Ge<sub>0.49</sub>As<sub>0.07</sub>Se<sub>0.44</sub> glass by ML-r2SCAN+rVV10 (remark: a learned potential made the glass) => energy of formation from the elements -0.08 eV/atom
Sn<sub>0.85</sub>In<sub>0.11</sub>Zn<sub>0.04</sub>O<sub>1.91</sub> glass by ML-r2SCAN+rVV10 (remark: a learned potential made the glass) => energy of formation from the elements -1.73 eV/atom
Zn<sub>0.41</sub>B<sub>0.29</sub>In<sub>0.3</sub>O<sub>1.295</sub> glass by ML-r2SCAN+rVV10 (remark: a learned potential made the glass) => energy of formation from the elements -1.95 eV/atom
amorphous Zr69P9Si22 by ML-r2SCAN (remark: a learned potential made the glass) => energy of formation from the elements -0.62 eV/atom
Sb<sub>0.23</sub>Te<sub>0.26</sub>S<sub>0.51</sub> glass by ML-r2SCAN+rVV10 (remark: a learned potential made the glass) => energy of formation from the elements -0.04 eV/atom
Si<sub>0.47</sub>Hf<sub>0.27</sub>Al<sub>0.26</sub>O<sub>1.87</sub> glass by ML-r2SCAN+rVV10 (remark: a learned potential made the glass) => energy of formation from the elements -3.20 eV/atom
amorphous Ti80Sb20 oxide by ML-r2SCAN+rVV10 (remark: a learned potential made the glass) => energy of formation from the elements -2.94 eV/atom
Hf<sub>0.73</sub>Ti<sub>0.12</sub>B<sub>0.1</sub>Al<sub>0.05</sub>O<sub>1.925</sub> glass by ML-r2SCAN+rVV10 (remark: a learned potential made the glass) => energy of formation from the elements -3.55 eV/atom
Sb<sub>0.72</sub>Te<sub>0.08</sub>Se<sub>0.2</sub> glass by ML-r2SCAN+rVV10 (remark: a learned potential made the glass) => energy of formation from the elements 0.03 eV/atom
Al<sub>0.57</sub>Si<sub>0.35</sub>Sr<sub>0.08</sub>O<sub>1.635</sub> glass by ML-r2SCAN+rVV10 (remark: a learned potential made the glass) => energy of formation from the elements -3.14 eV/atom
Ni<sub>0.68</sub>Hf<sub>0.07</sub>B<sub>0.25</sub> glass by ML-r2SCAN (remark: a learned potential made the glass) => energy of formation from the elements -0.23 eV/atom
amorphous Ge13Se70Hf17 by ML-r2SCAN+rVV10 (remark: a learned potential made the glass) => energy of formation from the elements -0.62 eV/atom
amorphous Ta42B31Zr27 oxide by ML-r2SCAN+rVV10 (remark: a learned potential made the glass) => energy of formation from the elements -3.03 eV/atom
Si<sub>0.56</sub>Mg<sub>0.23</sub>Ge<sub>0.21</sub>O<sub>1.77</sub> glass by ML-r2SCAN+rVV10 (remark: a learned potential made the glass) => energy of formation from the elements -2.68 eV/atom
amorphous Si68Mg26B6 oxide by ML-r2SCAN+rVV10 (remark: a learned potential made the glass) => energy of formation from the elements -2.94 eV/atom
Si<sub>0.66</sub>Sr<sub>0.22</sub>P<sub>0.07</sub>K<sub>0.05</sub>O<sub>1.74</sub> glass by ML-r2SCAN+rVV10 (remark: a learned potential made the glass) => energy of formation from the elements -3.02 eV/atom